Estimates, from a fitted model

ML-estimated band gap [eV]:
K2NaGdCl6 is 5.71
SnI1.8Br0.2 is 2.47
Bi2O4Sr is 3.06
Li4CdSn2S7 is 2.89
Ta2Bi2PbO9 is 3.21
monoclinic CrCuS4 (P2/m, #10) is 0.74
Ag0.99H0.01InO2 is 2.31
FeSc1.9Br0.1S4 is 1.64
FeN2C2S1.8O0.2 is 3.18
NdKGeO4 is 5.25
Ca3Bi2F12 is 5.41
TbFe2IO4 is 1.52
monoclinic NiHf2(ON)2 (C2/m, #12) is 1.88
Ba0.13Be0.87Se is 3.47
HfGa2SiGeTe5 is 0.65
Rb0.2K0.8PO2F2 is 7.54